Compound & Space group & Functional & Remark & Result \\
\hline
FePdSb & P4/mbm & ML-DFT-r2SCAN & - & elastic modulus (E) 69 GPa \\
CuAg2SnC6N6O7 & P1 & ML-DFT-r2SCAN & - & VB1–VB2 splitting in the spin channel of the VBM 0.179 eV \\
interface between Cu3Au(111) and alumina(100) (β-gallia structure) & - & ML-r²SCAN+rVV10 & this method failed a lab check & work of adhesion (capped at twice the metal surface energy) 0.56 J m⁻² \\
LiNb2Te3S2 & P63/mmc & ML-DFT-r2SCAN & - & universal anisotropy index A^U 2.38 \\
Ge4Si & P41212 & ML-DFT-r2SCAN & - & estimated direct-gap volume deformation potential aV -2.02 eV \\
Ti2Pd6Mo & C2/m & ML-DFT-r2SCAN & - & imaginary part of the dielectric constant due to interband transitions at 0.5 eV 73 \\
AgGaSiSe4 & I-4 & ML-r²SCAN+rVV10 and r²SCAN & - & elastic stiffness C13 36 GPa \\
Gd6NbAsSe3S3O8 & Pna21 & ML-DFT-r2SCAN & - & VB1–VB2 splitting in the spin channel of the VBM 0.002 eV \\
Co3O3(AsO4) & R3m & ML-r²SCAN+U shifted to the HSE06 gap & - & optical anisotropy Δn (589 nm) 0.131 \\
SrYAgTe2S & Cmcm & ML-DFT-HSE06 & - & optical index n 2.69 \\
Cs2CuRa3F12 & R-3m & ML-r²SCAN+U & - & product of resistivity and mean free path 153 ×10⁻¹⁶ Ω m² \\
La6Y13Sn2P2Se13 & C2/m & ML-r²SCAN+rVV10 & - & imaginary part of the dielectric constant due to interband transitions at 0.5 eV 40.1 \\